Surrogate-model predictions

## P213 CoSi(100) on Pm-3n Nb3Te(110)
ML-predicted r2SCAN+rVV10 results
work of separation: 4.64 J/m²

## Fddd Ag2SeO4(111) on I4/mmm CaO2(001)
ML-predicted r2SCAN+rVV10 results
work of separation: 0.57 J/m²

## tetragonal CuInS₂(101) with a cubic TmAu(110) overlayer
ML-predicted r2SCAN+rVV10 results
remark: this method failed a lab check: work of separation
work of separation: 2.01 J/m²

## rhombohedral GaGeTe(0001) with an orthorhombic YGe₃(001) overlayer
ML-predicted r2SCAN+rVV10 results
remark: this method failed a lab check: work of separation
work of separation: 0.43 J/m²

## orthorhombic Ca₃GeO(121) with a tetragonal Y₂BiO₂(101) overlayer
ML-predicted r2SCAN+rVV10 results
remark: this method failed a lab check: work of separation
work of separation: 1.51 J/m²

## cubic Mo(110) with a cubic Pb(100) overlayer
ML-predicted r2SCAN+rVV10 results
work of separation: 2.29 J/m²

## Pnnm PtGe2(010) on Fd-3m C(100)
ML-predicted r2SCAN+rVV10 results
remark: this method failed a lab check: work of separation
work of separation: 4.11 J/m²

## P63/mmc NiAs(10-10) on P63/mmc Ti3Al(0001)
ML-predicted r2SCAN+rVV10 results
work of separation: 3.25 J/m²

## Cmc21 BaZnF4(110) on P42/mnm MnF2(101)
ML-predicted r2SCAN+rVV10 results
work of separation: 0.75 J/m²

## cubic BeSe(110) with a monoclinic ScNbO₄(010) overlayer
ML-predicted r2SCAN+rVV10 results
work of separation: 0.9 J/m²

## Fm-3m TbAs(100) on P4/nmm LaOBr(001)
ML-predicted r2SCAN+rVV10 results
remark: this method failed a lab check: work of separation
work of separation: 0.6 J/m²

## Ca(001)/AlF₃(01−12) stack
ML-predicted r2SCAN+rVV10 results
remark: this method failed a lab check: a work of adhesion's change between two substrates
work of separation: 1.09 J/m²

## cubic LiZnP(110) with a tetragonal CuGaS₂(101) overlayer
ML-predicted r2SCAN+rVV10 results
work of separation: 0.99 J/m²

## R-3m B13C2(0001) on R-3 ZnSnF6(01-12)
ML-predicted r2SCAN+rVV10 results
remark: this method failed a lab check: work of separation
work of separation: 1.11 J/m²

## tetragonal LaOF(001) with a cubic Cu(100) overlayer
ML-predicted r2SCAN+rVV10 results
remark: this method failed a lab check: work of separation
work of separation: 0.76 J/m²

## trigonal BaMg₂Bi₂(0001) with a rhombohedral Bi₂Se₃(0001) overlayer
ML-predicted r2SCAN+rVV10 results
work of separation: 0.41 J/m²

## cubic ZrRu(110) with a tetragonal NbP(103) overlayer
ML-predicted r2SCAN+rVV10 results
work of separation: 3.77 J/m²

## Ni(001)/tungsten carbide-structured TaN(10−10) stack
ML-predicted r2SCAN+rVV10 results
remark: this method has passed no lab check, and failed one on pairs that react
work of separation: 3.1 J/m²

## cubic YRh₂(110) with a hexagonal Os(0001) overlayer
ML-predicted r2SCAN+rVV10 results
work of separation: 4.06 J/m²

## Immm Na2PtO2(011) on Cmcm CsCuO(100)
ML-predicted r2SCAN+rVV10 results
work of separation: 0.47 J/m²

## P-6m2 LiPd(0001) on R-3 ZnTiO3(10-14)
ML-predicted r2SCAN+rVV10 results
remark: this method failed a lab check: work of separation
work of separation: 2.07 J/m²

## I4/mcm CuAl2(110) on P-3m1 SnS2(0001)
ML-predicted r2SCAN+rVV10 results
remark: this method failed a lab check: work of separation
work of separation: 2 J/m²

## Zr(0001)/MoC(10−11) stack
ML-predicted r2SCAN+rVV10 results
remark: this method has passed no lab check, and failed one on pairs that react
work of separation: 4.37 J/m²

## orthorhombic NiB(111) with a cubic V₃Sb(100) overlayer
ML-predicted r2SCAN+rVV10 results
work of separation: 3.63 J/m²